| compound | space group | method | formation energy from the elements [eV/atom] |
|---|---|---|---|
| SrSeN | P4₂/mmc, No. 131 | ML-DFT (r2SCAN) | -1.24 |
| Mg2Te3O8 | Cmmm | ML-r2SCAN+U | -1.74 |
| NdDyB₂N₄ | R32, No. 155 | ML-DFT (r2SCAN) | -1.56 |
| Sr₂CeTa₂N₆ | I4/mmm, No. 139 | ML-DFT (r2SCAN) | -1.49 |
| Ca₃La₂Ag₃RhF₁₈ | Pm, No. 6 | ML-PBE0 | -3.16 |
| CsCa₄Hg₂TlC₁₆ | P3̄m1, No. 164 | ML-r2SCAN+rVV10 | -0.15 |
| K9Co7O16 | C2 | ML-r2SCAN+U | -1.40 |
| NiGeP₂ | P4̄m2, No. 115 | ML-DFT (r2SCAN) | -0.21 |